Machine-learning estimates for real and hypothetical materials.

Task: estimate the ML-r²SCAN+rVV10 result for CrSb(10-11) grown on TaSi2(0001) (remark: this method failed a lab check).
Answer: work of interfacial separation 3.00 J/m²

Q: What does ML-r²SCAN+rVV10 with HSE06 band edges give for the W(100)/1L GaTe junction (remark: this method failed a lab check)?
A: The E_c − E_F at the interface is 1.20 eV.

Task: estimate the ML-DFT (r2SCAN) result for NaYAg2Te2Se (001) (space group #2).
Answer: specific surface energy 0.31 J/m²

Q: What does ML-r²SCAN+rVV10 give for Th(100) grown on Bi3Se4(0001), fit 2 (remark: this method failed a lab check)?
A: The work of interfacial separation is 2.75 J/m².

Q: What does ML-r²SCAN+U give for Co2(VO4)I (space group C2/c)?
A: The G-modulus is 31.2 GPa.

Task: estimate the ML-r²SCAN+rVV10 result for Fm-3m LiCl(100) on Im-3 IrSb3(110) (remark: this method failed a lab check).
Answer: work of interfacial separation 0.25 J/m²

Task: estimate the ML-r²SCAN+U result for CaMn(CO3)2 (space group #119) (at 300 K).
Answer: isotope-pure lattice thermal conductivity (LTC) 3.23 W/(m·K)

Q: What does ML-r²SCAN+rVV10 give for indium phosphide (10-10) (space group #186) (from the bulk band edges)?
A: The ionization potential (IP) is 5.34 eV.

Q: What does an ML model of a learned potential give for a-Ga–S (22 at.% Ga and 78 at.% S)?
A: The density is 2.55 g/cm3.

Task: estimate the ML-r²SCAN+rVV10 result for a-Nb–Ge–Si–Te (19 at.% Nb, 32 at.% Ge, 17 at.% Si and 32 at.% Te) (remark: a learned potential made the glass).
Answer: density 5.48 g/cm3

Q: What does ML-DFT (r2SCAN) give for Os3Ta on amorphous HfO2 (remark: a learned potential made the glass; this method failed a lab check)?
A: The effective work function (EWF) is 4.16 eV.

Task: estimate the ML-DFT (r2SCAN) result for the Ti5Sn3/AlSb(001) interface.
Answer: specific interface energy γ_i 0.52 J/m²

Task: estimate the ML-DFT (r2SCAN) result for TaW2Zn2N (space group #38).
Answer: ρ(300 K) 42.7 uOhm cm

Q: What does ML-r²SCAN+rVV10 give for the (01-1) surface of C16H12CoN8 (space group P-1)?
A: The ionization potential (IP) is 5.16 eV.

Task: estimate the ML-hybrid DFT (HSE06) result for copper(II) nitrate (space group #12).
Answer: estimated band gap 3.65 eV

Task: estimate the ML-r²SCAN+rVV10 result for YCo2 (10-10) (space group #194).
Answer: workfunction 3.08 eV